A fitted model's guesses for materials that may not exist (not first-principles results)

Calculations on ZrGa2/AlN(10-10) with ML-r2SCAN with HSE06 band edges (remark: this method failed a lab check) yield an electron barrier height of 2.41 eV. Calculations on HfMo2 on diamond(001) with ML-r2SCAN with HSE06 band edges (remark: this method failed a lab check) yield an electron barrier height of 4.01 eV. Calculations on YGa2/diamond(110) with ML-r2SCAN with HSE06 band edges (remark: this method failed a lab check) yield an electron barrier height of 4.14 eV. Calculations on Pt3Pb/β-Ga2O3(100) with ML-r2SCAN with HSE06 band edges (remark: this method failed a lab check) yield an electron barrier height of 0.63 eV. With ML-r2SCAN with HSE06 band edges, we obtain for NbCr2 on 6H-SiC(0001) (remark: this method failed a lab check) an electron barrier height of 1.01 eV. Calculations on VAu2 on CdSe(000-1) with ML-r2SCAN with HSE06 band edges (remark: this method failed a lab check) yield an electron barrier height of 0.21 eV. With ML-r2SCAN with HSE06 band edges, we obtain for Mg2La on Si(001) (remark: this method failed a lab check) an electron barrier height of 0.16 eV. With ML-r2SCAN with HSE06 band edges, we obtain for Ta2AlC/AlAs(110) (remark: this method failed a lab check) an electron barrier height of 0.48 eV.